Estimates, from a fitted model

# ML-estimated lattice parameter c [Å]; ML-estimated volume per atom [Å³/atom]; ML-estimated room-temperature thermal conductivity [W/m·K]
HoAl$_{2}$Si$_{2}$ (P$\bar{3}$m1) is 6.84, 19.8, 39.0
Zr$_{12}$Fe$_{1.31}$In$_{3.69}$ (I4/mmm) is 5.66, 22, 8.0
Ho$_{3}$MnGaS$_{7}$ (P6$_{3}$) is 6.09, 21, 1.18
MnTeO (P4/nmm) is 8.15, 18.5, 3.15
Sr0.64Ca0.36MnO2 (P4/mmm) is 7.23, 13.6, 2.72
DyGa$_{3}$(GdO$_{3}$)$_{4}$ (R32) is 11.22, 13.3, 3.21
KMg6CoAg3N6 (P312) is 8.88, 14.8, 2.61
Hf$_{0.95}$Zr$_{0.05}$O$_{2}$ (P$\bar{3}$m1) is 6.72, 11.4, 6.1
YTiNO$_{2}$ (P6$_{3}$/mcm) is 9.32, 11.6, 3.85
NdFeO4 (I41/amd) is 7.89, 12.9, 4.00
Er0.06In0.94Hg (R-3m) is 11.56, 24, 18.4
Fe$_{0.983}$Ru$_{0.04}$Sb (P6$_{3}$/mmc) is 6.70, 17.5, 4.72
BaCa$_{4}$Cu$_{2}$O$_{4}$ (P4/ncc) is 11.28, 18.9, 7.4
SrSm$_{2}$(FeAs)$_{6}$ (I4/mmm) is 12.67, 17.8, 1.91
Sm$_{2}$InSi$_{2}$ (P4/mbm) is 4.465, 23, 13.6
Na6MgP (P63/mmc) is 12.47, 31, 30.8